thorium cadmium cobalt chloride Th₃Cd₂CoCl₁₈ in #147
functional: ML-r²SCAN+U+rVV10
density: 4.1 g/cm³

rhodium calcium selenide Rh₅CaSe in #123
functional: ML-r²SCAN+rVV10
density: 9 g/cm³

cerium chromium nitride Ce₃CrN₆ in #36
functional: ML-r²SCAN
density: 6.4 g/cm³

beryllium bromide BeBr₂ in #84
functional: ML-r²SCAN0
density: 3.4 g/cm³

intermetallic Sc₂FeOs₂Cd in #164
functional: ML-r²SCAN
density: 11 g/cm³

LaY3Al2 in Pmc21
functional: ML-r²SCAN
density: 4.6 g/cm³

Zr6MnAs2 in P-62m
functional: ML-HSE06+D3
density: 7.4 g/cm³

SrCoGeSbO7 in Cmcm
functional: ML-r²SCAN
density: 5.4 g/cm³